ML-HSE06+SOC gives the Al0.8125In0.1875As/Al0.625Ga0.375As0.6875P0.3125 interface, (001) orientation, at the in-plane lattice constant of InP (remark: this method failed a lab check) a valence band offset E_v(In0.1875Al0.8125As) − E_v(Al0.625Ga0.375As0.6875P0.3125) of -0.12 eV.
ML-HSE06+SOC gives the Zn0.375Cd0.375Mg0.25Se/Cd0.5Zn0.5Se interface, (001) orientation, at the in-plane lattice constant of MgS0.3125Se0.6875 (remark: this method failed a lab check) a valence band offset E_v(Zn0.375Cd0.375Mg0.25Se) − E_v(Zn0.5Cd0.5Se) of -0.19 eV.
ML-HSE06+SOC predicts that Al0.3125Ga0.6875As/AlAs0.75Sb0.25 on GaAs0.125P0.875(001) (remark: this method failed a lab check) has a valence band offset E_v(Al0.3125Ga0.6875As) − E_v(AlAs0.75Sb0.25) of -0.12 eV.
ML-HSE06+SOC gives the CdSe0.9375S0.0625/Ga0.375Al0.625Sb interface, (001) orientation, at the in-plane lattice constant of In0.5Ga0.5Sb (remark: this method failed a lab check) a valence band offset E_v(CdS0.0625Se0.9375) − E_v(Al0.625Ga0.375Sb) of -1.15 eV.
ML-HSE06+SOC gives the In0.4375Al0.1875Ga0.375P/In0.25Ga0.75As0.3125P0.6875 interface, (001) orientation, at the in-plane lattice constant of Al0.4375Ga0.5625As (remark: this method failed a lab check) a valence band offset E_v(In0.4375Al0.1875Ga0.375P) − E_v(In0.25Ga0.75As0.3125P0.6875) of -0.31 eV.
ML-HSE06+SOC predicts that AlN/In0.375Al0.5Ga0.125N on AlN(10−10) (remark: this method failed a lab check) has a valence band offset E_v(AlN) − E_v(In0.375Al0.5Ga0.125N) of -0.99 eV.
ML-HSE06+SOC predicts that the Ga0.75In0.25As/InP interface, (110) orientation, at the in-plane lattice constant of InAs (remark: this method failed a lab check) has a valence band offset E_v(In0.25Ga0.75As) − E_v(InP) of 0.49 eV.
ML-HSE06+SOC predicts that the Cd0.625Hg0.375S/Cd0.8125Mg0.1875S0.8125Te0.1875 interface, (001) orientation, at the in-plane lattice constant of InP (remark: this method failed a lab check) has a valence band offset E_v(Hg0.375Cd0.625S) − E_v(Cd0.8125Mg0.1875S0.8125Te0.1875) of -0.24 eV.
ML-HSE06+SOC gives the Hg0.25Zn0.25Mg0.5Se/GaSb0.6875As0.3125 interface, (001) orientation, at the in-plane lattice constant of InP (remark: this method failed a lab check) a valence band offset E_v(Hg0.25Zn0.25Mg0.5Se) − E_v(GaAs0.3125Sb0.6875) of -1.58 eV.
ML-HSE06+SOC gives the Hg0.125Cd0.875S0.9375Se0.0625/In0.5625Al0.125Ga0.3125As interface, (001) orientation, at the in-plane lattice constant of InP (remark: this method failed a lab check) a valence band offset E_v(Hg0.125Cd0.875S0.9375Se0.0625) − E_v(In0.5625Al0.125Ga0.3125As) of -1.13 eV.
ML-HSE06+SOC predicts that the AlAs/Sn0.03125Ge0.96875 interface, (001) orientation, at the in-plane lattice constant of GaAs0.875P0.125 (remark: this method failed a lab check) has a valence band offset E_v(AlAs) − E_v(Ge0.96875Sn0.03125) of -1.33 eV.
ML-HSE06+SOC predicts that the In0.5625Ga0.4375As0.125P0.875/Ge interface, (001) orientation, at the in-plane lattice constant of Si (remark: this method failed a lab check) has a valence band offset E_v(In0.5625Ga0.4375As0.125P0.875) − E_v(Ge) of -0.88 eV.
ML-HSE06+SOC gives Si0.6875Ge0.3125/Si0.8125Ge0.1875 on GaAs(110) (remark: this method failed a lab check) a valence band offset E_v(Si0.6875Ge0.3125) − E_v(Si0.8125Ge0.1875) of 0.08 eV.
ML-HSE06+SOC predicts that the Al0.9375In0.0625As/Mg0.1875Zn0.8125Se interface, (001) orientation, at the in-plane lattice constant of AlAs0.375P0.625 (remark: this method failed a lab check) has a valence band offset E_v(In0.0625Al0.9375As) − E_v(Zn0.8125Mg0.1875Se) of 0.69 eV.
ML-HSE06+SOC gives the Cd0.3125Hg0.6875Te/Hg0.6875Cd0.125Mg0.1875Te interface, (001) orientation, at the in-plane lattice constant of CdTe (remark: this method failed a lab check) a valence band offset E_v(Hg0.6875Cd0.3125Te) − E_v(Hg0.6875Cd0.125Mg0.1875Te) of 0.10 eV.
ML-HSE06+SOC predicts that the Ge/MgSe interface, (110) orientation, at the in-plane lattice constant of Si0.78125Ge0.21875 (remark: this method failed a lab check) has a valence band offset E_v(Ge) − E_v(MgSe) of 2.26 eV.
ML-HSE06+SOC predicts that the Al0.6875Ga0.3125As0.75P0.25/Ga0.5In0.5P interface, (001) orientation, at the in-plane lattice constant of GaAs0.625P0.375 (remark: this method failed a lab check) has a valence band offset E_v(Al0.6875Ga0.3125As0.75P0.25) − E_v(In0.5Ga0.5P) of -0.02 eV.
ML-HSE06+SOC gives the Ga0.5In0.5P/In0.0625Al0.375Ga0.5625As interface, (110) orientation, at the in-plane lattice constant of GaAs (remark: this method failed a lab check) a valence band offset E_v(In0.5Ga0.5P) − E_v(In0.0625Al0.375Ga0.5625As) of -0.31 eV.
ML-HSE06+SOC gives the Ga0.8125In0.1875Sb/InP interface, (001) orientation, at the in-plane lattice constant of InP (remark: this method failed a lab check) a valence band offset E_v(In0.1875Ga0.8125Sb) − E_v(InP) of 1.35 eV.
ML-HSE06+SOC gives the In0.8125Ga0.1875As0.5625P0.4375/MgSe0.5625S0.4375 interface, (001) orientation, at the in-plane lattice constant of InP (remark: this method failed a lab check) a valence band offset E_v(In0.8125Ga0.1875As0.5625P0.4375) − E_v(MgS0.4375Se0.5625) of 1.78 eV.
ML-HSE06+SOC gives the Ga0.0625In0.9375As/Cd0.1875Zn0.8125Te interface, (001) orientation, at the in-plane lattice constant of MgS0.8125Te0.1875 (remark: this method failed a lab check) a valence band offset E_v(In0.9375Ga0.0625As) − E_v(Zn0.8125Cd0.1875Te) of -0.03 eV.
ML-HSE06+SOC predicts that In0.1875Ga0.8125As0.1875Sb0.8125/ZnSe0.0625Te0.9375 on InAs(001) (remark: this method failed a lab check) has a valence band offset E_v(In0.1875Ga0.8125As0.1875Sb0.8125) − E_v(ZnSe0.0625Te0.9375) of 0.70 eV.
ML-HSE06+SOC gives the ZnO/In0.125Al0.375Ga0.5N interface, (0001) orientation, at the in-plane lattice constant of InN (remark: this method failed a lab check) a valence band offset E_v(ZnO) − E_v(In0.125Al0.375Ga0.5N) of 0.07 eV.
ML-HSE06+SOC predicts that the GaSb/In0.625Al0.375As0.8125P0.1875 interface, (001) orientation, at the in-plane lattice constant of InP (remark: this method failed a lab check) has a valence band offset E_v(GaSb) − E_v(In0.625Al0.375As0.8125P0.1875) of 1.11 eV.
ML-HSE06+SOC gives the In0.125Al0.8125Ga0.0625As/In0.25Ga0.75As0.875Sb0.125 interface, (001) orientation, at the in-plane lattice constant of InP (remark: this method failed a lab check) a valence band offset E_v(In0.125Al0.8125Ga0.0625As) − E_v(In0.25Ga0.75As0.875Sb0.125) of -0.51 eV.
ML-HSE06+SOC gives In0.375Al0.625As0.5Sb0.5/In0.9375Ga0.0625As0.3125P0.6875 on In0.875Al0.125As(001) (remark: this method failed a lab check) a valence band offset E_v(In0.375Al0.625As0.5Sb0.5) − E_v(In0.9375Ga0.0625As0.3125P0.6875) of 0.32 eV.
ML-HSE06+SOC predicts that Al0.75Ga0.25As/In0.125Al0.5Ga0.375As on GaAs(001) (remark: this method failed a lab check) has a valence band offset E_v(Al0.75Ga0.25As) − E_v(In0.125Al0.5Ga0.375As) of -0.20 eV.
ML-HSE06+SOC gives the GaSb/Al0.75Ga0.25As0.0625Sb0.9375 interface, (001) orientation, at the in-plane lattice constant of InAs (remark: this method failed a lab check) a valence band offset E_v(GaSb) − E_v(Al0.75Ga0.25As0.0625Sb0.9375) of 0.38 eV.
ML-HSE06+SOC gives the Zn0.625Mg0.375S0.375Se0.625/Hg0.0625Zn0.9375Se0.9375Te0.0625 interface, (001) orientation, at the in-plane lattice constant of InP (remark: this method failed a lab check) a valence band offset E_v(Zn0.625Mg0.375S0.375Se0.625) − E_v(Hg0.0625Zn0.9375Se0.9375Te0.0625) of -0.60 eV.
ML-HSE06+SOC predicts that In0.3125Al0.6875As0.3125Sb0.6875/Al0.75Ga0.25Sb on GaSb(001) (remark: this method failed a lab check) has a valence band offset E_v(In0.3125Al0.6875As0.3125Sb0.6875) − E_v(Al0.75Ga0.25Sb) of -0.11 eV.
ML-HSE06+SOC gives the Ga0.1875In0.8125As/CdTe0.3125Se0.6875 interface, (110) orientation, at the in-plane lattice constant of ZnTe (remark: this method failed a lab check) a valence band offset E_v(In0.8125Ga0.1875As) − E_v(CdSe0.6875Te0.3125) of 0.38 eV.
ML-HSE06+SOC gives the ZnTe/Zn0.5Hg0.5Se interface, (001) orientation, at the in-plane lattice constant of ZnTe (remark: this method failed a lab check) a valence band offset E_v(ZnTe) − E_v(Hg0.5Zn0.5Se) of 0.35 eV.